# Machine-learning estimates for known or invented materials

Q: What does ML-r2SCAN+U give for CoGa₃La₄O₁₂ (P1, no. 1)?
A: The highest polar longitudinal frequency is 710 cm-1.

Q: What does ML-r2SCAN give for Cl₂CsF₈Fr (I2₁3, no. 199)?
A: The highest polar longitudinal frequency is 636 cm-1.

Q: What does ML-r2SCAN+rVV10 and PBEsol+U give for BaFeGa₂S₇Se₄ (P4/mmm, no. 123)?
A: The highest polar longitudinal frequency is 394 cm-1.

Q: What does ML-r2SCAN give for AgHfScSe₄ (Imma, no. 74)?
A: The highest polar longitudinal frequency is 274 cm-1.

Task: estimate the ML-r2SCAN result for B₃NO₃ (Pmc2₁, no. 26).
Answer: highest polar longitudinal frequency 1472 cm-1

Task: estimate the ML-r2SCAN+U and HSE06 result for LiCr(SO4)F (P-1).
Answer: highest polar longitudinal frequency 1263 cm-1

Q: What does ML-r2SCAN and r2SCAN+rVV10 give for GeK₂O₃ (P-1, no. 2)?
A: The highest polar longitudinal frequency is 857 cm-1.

Q: What does ML-r2SCAN+rVV10 and r2SCAN give for AsAuSr₂ (Fm-3m, no. 225)?
A: The highest polar longitudinal frequency is 159 cm-1.

Task: estimate the ML-r2SCAN+rVV10 and r2SCAN result for Ca₄CdS₇SeTm₂ (Cc, no. 9).
Answer: highest polar longitudinal frequency 342 cm-1

Task: estimate the ML-r2SCAN and r2SCAN+rVV10 result for Ge₂S₃Sn (Pmn2₁, no. 31).
Answer: highest polar longitudinal frequency 334 cm-1

Task: estimate the ML-PBEsol+U result for C₂HfO₅ (P312, no. 149).
Answer: highest polar longitudinal frequency 1722 cm-1

Q: What does ML-r2SCAN give for Cu2Ga2TeSe3 (C2)?
A: The highest polar longitudinal frequency is 252 cm-1.